Learned estimates of DFT results for possibly hypothetical materials (not calculations):

amorphous Zn78Hf13Sn9 oxide was studied in ML-r2SCAN+rVV10 (remark: a learned potential made the glass), where its elastic modulus equals 105 GPa.

amorphous silicon aluminum yttrium lanthanum oxynitride (Si₀.₆₁Al₀.₁₅Y₀.₁₅La₀.₀₉O₀.₇₂₂N₀.₇₂₂) was studied in ML-r2SCAN+rVV10 (remark: a learned potential made the glass), where its elastic modulus equals 141 GPa.

a-As₀.₄₈Se₀.₃₂Te₀.₂ was studied in ML-r2SCAN+rVV10 (remark: a learned potential made the glass), where its elastic modulus equals 17.2 GPa.

a-Si₀.₇₂Zn₀.₁₆B₀.₁₂O₁.₇₈ was studied in ML-r2SCAN+rVV10 (remark: a learned potential made the glass), where its elastic modulus equals 56 GPa.

Within ML-r2SCAN+rVV10, a-Ta₀.₄₆Nb₀.₃₉Ba₀.₁₅O₂.₂₈ (remark: a learned potential made the glass) is found to have an elastic modulus of 69 GPa.

Ti₀.₇₁Ni₀.₂₉ metallic glass was studied in ML-r2SCAN (remark: a learned potential made the glass; the modulus is about 15% above a fully relaxed glass's), where its elastic modulus equals 98 GPa.

Within ML-r2SCAN+rVV10, amorphous silicon strontium oxynitride (Si₀.₈₂Sr₀.₁₈O₁.₅₈₅N₀.₁₅₇) (remark: a learned potential made the glass) is found to have an elastic modulus of 73 GPa.

Within ML-r2SCAN+rVV10, a-Ge₀.₄₁Te₀.₂₇As₀.₂₃S₀.₀₉ (remark: a learned potential made the glass) is found to have an elastic modulus of 33.3 GPa.

Within ML-r2SCAN+rVV10, amorphous As49Ge14Se28Te9 (remark: a learned potential made the glass) is found to have an elastic modulus of 21.9 GPa.

a-Hf₀.₈₅Si₀.₁₁La₀.₀₄Ox was studied in ML-r2SCAN+rVV10 (remark: a learned potential made the glass), where its elastic modulus equals 136 GPa.

a-In-W-Si-O (cation ratio In:W:Si = 63:19:18) was studied in ML-r2SCAN+rVV10 (remark: a learned potential made the glass), where its elastic modulus equals 83 GPa.

Within ML-r2SCAN+rVV10, amorphous Al65La25Ti10 oxide (remark: a learned potential made the glass) is found to have an elastic modulus of 113 GPa.

amorphous Sb68H23Ge9 oxide was studied in ML-r2SCAN+rVV10 (remark: a learned potential made the glass), where its elastic modulus equals 66 GPa.

Within ML-r2SCAN+rVV10, a-Zn₀.₄In₀.₃₉Si₀.₂₁O₁.₄₁ (remark: a learned potential made the glass) is found to have an elastic modulus of 93 GPa.

Fe₀.₅₉B₀.₂₅Zr₀.₁₂Mo₀.₀₄ metallic glass was studied in ML-r2SCAN (remark: a learned potential made the glass; the modulus is about 15% above a fully relaxed glass's), where its elastic modulus equals 164 GPa.

Within ML-r2SCAN+rVV10, a-Te₀.₆₉Sb₀.₃₁ (remark: a learned potential made the glass) is found to have an elastic modulus of 20.8 GPa.

Within ML-r2SCAN+rVV10, amorphous aluminum calcium silicon oxynitride (Al₀.₆₆Ca₀.₂Si₀.₁₄O₁.₃N₀.₁₁₃) (remark: a learned potential made the glass) is found to have an elastic modulus of 117 GPa.

Within ML-r2SCAN+rVV10, Ta₀.₈₄W₀.₁Hf₀.₀₆ metallic glass (density 2.330 g/cm³) (remark: a learned potential made the glass) is found to have an elastic modulus of 147 GPa.

Within ML-r2SCAN+rVV10, a-BCH (atomic ratio B:C:H = 39:7:54, density 2.168 g/cm³) (remark: a learned potential made the glass) is found to have an elastic modulus of 258 GPa.

Within ML-r2SCAN+rVV10, a-Te₀.₄₈Si₀.₃₂Ge₀.₂ (remark: a learned potential made the glass) is found to have an elastic modulus of 29.6 GPa.

Within ML-r2SCAN+rVV10, amorphous In58Ag26Zn16 oxide (remark: a learned potential made the glass) is found to have an elastic modulus of 90 GPa.

amorphous silicon zirconium oxynitride (Si₀.₉₄Zr₀.₀₆O₀.₈₅₈N₀.₇₆₁) was studied in ML-r2SCAN+rVV10 (remark: a learned potential made the glass), where its elastic modulus equals 153 GPa.

a-Nb₀.₇₆Bi₀.₂₄Ox was studied in ML-r2SCAN+rVV10 (remark: a learned potential made the glass), where its elastic modulus equals 62 GPa.

Within ML-r2SCAN+rVV10, a-SiCNH (atomic ratio Si:C:N:H = 16:48:22:14, density 2.721 g/cm³) (remark: a learned potential made the glass) is found to have an elastic modulus of 269 GPa.